1. SrZn15S16 [Pc]: ML-r2SCAN+rVV10 hole effective mass 1.30 m0
2. hexagonal Rh2Ga4La5 [P6/mmm]: ML-r²SCAN modulus of rigidity 22.9 GPa